Surrogate-model predictions

zinc-blende ZnS, first-neighbour pair formed by As at a site normally held by Zn and the C-on-S substitution / ML-predicted HSE06 / binding energy (positive if they attract) (As_Zn(0) + C_S(-2) → As_Zn–C_S(-2)) 0.74 eV
2H-WSe2 (P63/mmc), Fe at a site normally held by W adjacent to a single Re atom replacing W / surrogate HSE06 / binding energy for Fe_W(0) + Re_W(+1) → Fe_W–Re_W(+1) 0.03 eV
ferroelectric orthorhombic HfO2, Lu atom occupying a Hf site next to Ta at a Hf site / surrogate HSE06 / charge-conserving binding energy for Lu_Hf(-1) + Ta_Hf(-5) → Lu_Hf–Ta_Hf(-6) -0.5 eV
ZB GaAs, nearest-neighbour pair of the Cu interstitial and a single Se atom replacing As / ML-predicted HSE06 / pair binding energy (Se_As(+1) + Cu_i(+1) → Se_As–Cu_i(+2)) -0.3 eV